TiSnO3 [R-3], Fe_Sn, under the most favorable growth conditions for the defect; ML-r2SCAN with HSE06 band edges (remark: further charges may be stable); E_form (E_F at midgap): 1.15 eV
Y10V5Ga2S17 [P-3m1]; ML-DFT (r2SCAN); K_0: 75 GPa
MoO2(100) (P4_2/mnm)/PbTiO3(100) (Pm-3m) Schottky contact, fit 2; ML-r2SCAN+rVV10 with HSE06 band edges (remark: this method failed a lab check); n-SBH: 1.28 eV
Hf3SiAgB2O12 [P-1]; ML-hybrid DFT (HSE06); ion-clamped dielectric constant: 4.34
amorphous As42Hf16Te15Se27; ML-DFT (r2SCAN) (remark: a learned potential made the glass); static dielectric constant ε_0: 17.7
Ca3Ag4Si3 [Cmc2_1], (310) facet; ML-DFT (r2SCAN); surface formation energy: 0.91 J/m^2
beryllium oxide (BeO) [P6_3mc], Cu_Be; ML-hybrid DFT (HSE06) (remark: further charges may be stable); (1+/0) donor level above the valence band: 1.16 eV
amorphous Hf52Al25Nb23 oxide; ML-r2SCAN+rVV10 (remark: a learned potential made the glass); energy of formation ΔE_f: -3.39 eV atom⁻¹
Os2C [P6_3/mmc]; ML-DFT-PBEsol; shear modulus: 249 GPa
BaSrYNbO6 [P-1]; an ML model of an optimally tuned hybrid with spin-orbit coupling; estimated bandgap: 5.29 eV
ZrAg3O6 [P2_1/m]; ML-hybrid DFT (HSE06); estimated bandgap: 0.16 eV
Pt3N [P-3m1]; ML-DFT (r2SCAN); formation enthalpy: 0.22 eV atom⁻¹
NaFe2Mo3O12 [P-1]; ML-HSE06, on the structure from r2SCAN+U; ion-clamped dielectric constant: 3.77
HfMn2Fe4Sn6 [Cmmm]; ML-DFT (r2SCAN); formation enthalpy: -0.03 eV atom⁻¹
Imma BaPbO3(110) on Pnma BaSi2O5(100); ML-r2SCAN+rVV10 with HSE06 band edges; barrier height for holes going from BaPbO3 to BaSi2O5: 1.16 eV
Sr3CdO4 [Cmmm]; ML-DFT (r2SCAN); ion-clamped dielectric constant: 3.91
VSe2Ba [F-43m]; ML-DFT (r2SCAN); shear modulus: 15.5 GPa
KCdZrF7 [Cmcm]; ML-DFT (r2SCAN); effective mass of electrons: 0.73 m_e
CsRbO [R-3]; ML-DFT (r2SCAN) (remark: without LO-TO splitting); maximum zone-center phonon frequency (no LO-TO splitting): 281 cm-1
Ru(10-11)/ML antimonene junction; ML-r2SCAN+rVV10 with HSE06 band edges (remark: this method failed a lab check); n-SBH: 0.95 eV
LuSc3SnO8 [C2]; ML-DFT (r2SCAN); static ε_r: 13.6
F-doped Ag at 550 K; ML-DFT (r2SCAN); Gibbs free energy of grain boundary segregation: -0.62 eV
a-C73Si14N13 (density 3.011 g/cm³); ML-r2SCAN+rVV10 (remark: a learned potential made the glass); energy of formation ΔE_f: 0.33 eV atom⁻¹
LuIr2(100) (Fd-3m)/SnO2(110) (P4_2/mnm) Schottky contact, fit 3; ML-r2SCAN+rVV10 with HSE06 band edges (remark: this method failed a lab check); n-SBH: -0.41 eV
F-terminated diamond(111) with a TiAl2 overlayer; ML-r2SCAN with HSE06 band edges (remark: this method failed a lab check); n-SBH: 0.67 eV
LuLaO3 [C2]; ML-hybrid DFT (HSE06); ion-clamped dielectric constant: 3.82
CaGeSe2 [P4/mmm], V_Se[0], Se-rich; ML-DFT (r2SCAN); energy of formation: 3.02 eV
Zn(0001)/ML SnS junction; ML-r2SCAN+rVV10; unrelaxed interfacial cleavage energy: 0.54 J/m^2
Cs3Bi2TaV2O12 [Cc], (010) facet; ML-DFT (r2SCAN); ionization energy: 5.21 eV
La2Ti3O9 [P-3c1]; ML-DFT (r2SCAN); K_0: 194 GPa
K4La3CeTl8Br24 [P2_1/c]; ML-r2SCAN+rVV10; valence-band hole effective mass: 31.0 m_e
Fe9Cu3Mo4Ir48 [P4/mmm]; ML-DFT (r2SCAN); formation enthalpy: -0.14 eV atom⁻¹